Values estimated by a neural network for real and hypothetical materials (not first-principles results).

ML-DFT-r2SCAN run on cubic YbV₂Ga₄ in F-43m, #216 finished: estimated energy gap = 0.0 eV
ML-DFT-r2SCAN run on cubic ZrRh₂ in Fd-3m, #227, (111) face finished: surface energy σ = 2.2 J/m²
ML-HSE06 + SOC run on AlAsSb (Sb fraction 0.5)/In₀.₅Al₀.₅As₀.₁₈₇₅P₀.₈₁₂₅ heterostructure, pseudomorphic on InP(001) (remark: this method failed a lab check) finished: valence band lineup (AlAs₀.₅Sb₀.₅ measured from In₀.₅Al₀.₅As₀.₁₈₇₅P₀.₈₁₂₅) = 0.5 eV
ML-r²SCAN+rVV10 run on I4/mmm ZrAl3(001) on C2/c SrSiO3(100) (remark: this method failed a lab check) finished: interfacial work of separation = 0.7 J/m²
ML-DFT-r2SCAN run on Hf2Mn6Al15B6Pt3 in P-3m1 finished: estimated energy gap = 0.0 eV
ML-DFT-HSE06 run on orthorhombic PdTiO₂ in Cmcm, #63 finished: estimated energy gap = 0.0 eV
ML-r²SCAN+rVV10 run on interface between Re(0001) and Al-terminated V₂AlC(0001) (remark: this method failed a lab check) finished: interfacial work of separation = 4.5 J/m²
ML-r²SCAN with HSE06 band edges run on hexagonal CaSn₂Te₃ in P-6, #174, Mn_Ca (remark: further charges may be stable) finished: (0/1-) CTL above the VBM = 0.6 eV
ML-DFT-r2SCAN run on rhodium metal, isolated Y solute atom finished: solution energy relative to the elemental solute = -1.1 eV
ML-DFT-r2SCAN run on HfFeRuGe in F-43m, Fe and Hf on each other's sites, charge: 0 finished: energy cost of swapping two nearby atoms = 1.8 eV
ML-r²SCAN+rVV10 run on triclinic ZnPdScF₇ in P-1, #2 finished: formation energy = -2.9 eV per atom
an ML model of the study of adsorption in HSE06+D4 (starting from r²SCAN's structures) run on tetragonal CaLa₂Ta₃Te₃Se₆ in I4mm, #107, (103) face finished: CO adsorption energy (HSE06+D4) = -1.7 eV
ML-DFT-r2SCAN run on monoclinic Rb₂Fe₂HoSe₄ in C2/m, #12, neutral v_Fe, Fe-rich regime finished: formation energy = 0.3 eV
ML-DFT-r2SCAN run on orthorhombic Co₇Ge in Cmcm, #63 finished: estimated energy gap = 0.0 eV
ML-r²SCAN+rVV10 with HSE06 band edges run on P213 CoSi(111) on P-3m1 CaZn2As2(0001) (remark: this method failed a lab check) finished: electron Schottky barrier = 0.8 eV
ML-DFT-HSE06 run on tetragonal Sr₃Ti₂O₇ in I4/mmm, #139, Dy_Sr (remark: further charges may be stable; 4f levels left out) finished: (1+/0) CTL above the VBM = 3.5 eV
ML-DFT-r2SCAN run on interface between Nb₃Ge and BAs(001) finished: areal energy density of the interface = 0.8 J/m²
ML-r²SCAN+U run on orthorhombic NaCdAsO₄ in Pnma, #62, (001) face finished: ionization potential (IP) = 6.7 eV
ML-r²SCAN+rVV10 with HSE06 band edges run on film of CaFe2O4-type SrY₂O₄(100) on tetragonal HgCdTe₂(001) [zincblende (100)] finished: valence band lineup (SrY₂O₄ measured from HgCdTe₂) = -1.4 eV
ML-r²SCAN+rVV10 run on tetragonal Fe₂OS in P4mm, #99, 300 K finished: isotopically pure lattice thermal conductivity = 6 W m-1 K-1
ML-DFT-r2SCAN run on Si–Al–Zr–O–N glass (18.9 at.% Si, 12.6 at.% Al, 7.9 at.% Zr, 36.3 at.% O and 24.2 at.% N) (remark: a learned potential made the glass) finished: DC dielectric constant = 11
ML-DFT-r2SCAN run on rhombohedral Sn₂Mn₃Mo in R-3m, #166 finished: plasma energy ħω_p = 2.7 eV
ML-r²SCAN+rVV10 run on monoclinic NaSnVO₅ in P2₁/c, #14, (100) face finished: ionization potential (IP) = 7.2 eV
ML-r²SCAN+rVV10 with HSE06 band edges run on Fd-3m ZrMo2(110) on Fm-3m CaS(100) (remark: this method failed a lab check) finished: electron Schottky barrier = 0.4 eV
ML-DFT-r2SCAN run on orthorhombic PrSmSb₂O₆ in Pnma, #62 finished: effective mass of holes = 1.3 mₑ
ML-DFT-r2SCAN run on cubic TiCu₂ in Fd-3m, #227 finished: plasma energy ħω_p = 4.1 eV
ML-HSE06 + SOC run on Zn0.875Mg0.125Se0.9375Te0.0625/In0.25Ga0.75P on GaP(110) (remark: this method failed a lab check) finished: valence band lineup (Zn₀.₈₇₅Mg₀.₁₂₅Se₀.₉₃₇₅Te₀.₀₆₂₅ measured from In₀.₂₅Ga₀.₇₅P) = -0.3 eV
ML-r²SCAN+rVV10 with HSE06 band edges run on P21/m HfS3(001) on P42/mnm SnO2(100) finished: valence band lineup (HfS₃ measured from SnO₂) = 2.4 eV
ML-r²SCAN+rVV10 run on monoclinic BaIn₂Sb₄ in P2₁/c, #14 finished: effective mass of electrons = 0.3 mₑ
ML-r²SCAN with HSE06 band edges run on Er3InS6 in P-3c1, no. 165, In-on-Er antisite (remark: further charges may be stable; 4f levels left out) finished: (1+/0) CTL above the VBM = 0.2 eV
ML-DFT-r2SCAN run on double perovskite La₂MgZrO₆ finished: electronic dielectric constant = 4.4
ML-DFT-r2SCAN run on MgLa on CdZnTe2(110) finished: areal energy density of the interface = -1.8 J/m²